Approximate values: calculated results with some random noise added.

The approximate r²SCAN+rVV10 with HSE06 band edges data give the hole barrier from In₂Se₃-tet into PtO₂ for the platinum dioxide/In2Se3-tet vdW heterojunction (remark: this method failed a lab check: barrier for holes) as about 2.64 eV.
The value we adopt for the approximate r²SCAN+rVV10 with HSE06 band edges hole barrier from SnS into PbI₂ of the lead iodide/tin monosulfide vdW heterojunction (remark: this method failed a lab check: barrier for holes) is 2.2 eV.
The approximate r²SCAN+rVV10 with HSE06 band edges number for the hole barrier from arsenene into WTeS of the WTeS/arsenene vdW heterojunction (remark: this method failed a lab check: barrier for holes) is 0.97 eV.
With approximate r²SCAN+rVV10 with HSE06 band edges, the hole barrier from GaSe into InSe for the indium monoselenide/gallium selenide vdW heterojunction (remark: this method failed a lab check: barrier for holes) is about 0.6 eV.
The approximate r²SCAN+rVV10 with HSE06 band edges number for the hole barrier from SiH into ZrSSe of the ZrSSe/SiH vdW heterojunction (remark: unreliable, as it has next to no gap; this method failed a lab check: barrier for holes) is about 1.13 eV.
For a system consisting of the MoSi₂N₄/hafnium nitride iodide vdW heterojunction (remark: this method failed a lab check: barrier for holes), the approximate r²SCAN+rVV10 with HSE06 band edges hole barrier from HfNI into MoSi₂N₄ is 0.9 eV.
Method: approximate r²SCAN+rVV10 with HSE06 band edges; property: hole barrier from GaS into MoTeS; structure: the MoTeS/gallium(II) sulfide vdW heterojunction (remark: this method failed a lab check: barrier for holes); value: -0.55 eV.
The approximate r²SCAN+rVV10 with HSE06 band edges result for the hole barrier from LaOI into LaOBr of the lanthanum oxybromide/lanthanum oxyiodide vdW heterojunction (remark: this method failed a lab check: barrier for holes) is about 0.97 eV.
